Surrogate-model predictions

Formula, Method, Remark, W_sep [J/m²]
P42/mnm MoO2(100) on Fm-3m Cs2PbCl6(111), ML-estimated r2SCAN+rVV10, this method failed a lab check: work of separation, 0.21
Ni(111)–Ta2C(01−11) interface, ML-estimated r2SCAN+rVV10, "this method has passed no lab check, and failed one on pairs that react", 4.27
hexagonal SrCuAs(10-10)/orthorhombic BaCeO3(010), ML-estimated r2SCAN+rVV10, -, 0.92
tetragonal InPS4(100)/rhombohedral Bi2Se3(0001), ML-estimated r2SCAN+rVV10, -, 0.17